At the ML model of a dielectric-dependent hybrid with spin–orbit coupling level, the Sr0.5Ca0.5Zr0.75Sn0.25O3/KTa0.75Nb0.25O3 heterojunction, pseudomorphic on KNbO3(001) (remark: this method failed a lab check) shows an electron barrier from the first layer into the second of -2.56 eV. According to ML-r2SCAN meta-GGA, Cd2TlZrKF10 (space group Pbcn, #60) has a hole mass of 4.9 m_e. According to ML-r2SCAN+rVV10, Nb(110) on Ti2N(110) (anti-rutile structure) (remark: this method failed a lab check) has a work of separation of 3.61 J/m². According to ML-r2SCAN+rVV10 with HSE06 band edges, F-43m InP(111)A on Fd-3m ZnAl2O4(100) has a valence offset (film less substrate) of 2.68 eV. According to ML-r2SCAN meta-GGA, a (110) slab of copper zinc germanium sulfide (Cu2ZnGeS4) (space group Pmn2_1, #31) has an ionization potential of 5.03 eV. At the ML-r2SCAN+U level, La8PdPtO16 (space group Cmmm) shows a formation energy of -3.10 eV per atom. According to ML-HSE06 hybrid DFT, BaB8Mo3O22 (space group I-4, #82) (remark: without LO-TO splitting) has a highest zone-center phonon frequency of 1321 cm⁻¹. At the ML-r2SCAN meta-GGA level, Ba2Sr2Sc15 (space group R-3m) shows an estimated band gap of 0.00 eV. At the ML-r2SCAN meta-GGA level, Pt4NiCo8Li3 (space group P4/mmm, #123) shows a formation energy of -0.12 eV per atom. According to ML-HSE06 with spin–orbit coupling, the GaSb/InPSb (43.75% Sb) heterojunction, pseudomorphic on AlSb(001) (remark: this method failed a lab check) has a hole barrier from the first layer into the second of 0.39 eV. According to ML-r2SCAN meta-GGA, AlInMg2 (space group P4/mmm, #123) has a shear modulus of 25.5 GPa. At the ML-r2SCAN+U level, Pt2FePrO8 (space group P-1, #2) (remark: without LO-TO splitting) shows a highest zone-center phonon frequency of 696 cm⁻¹.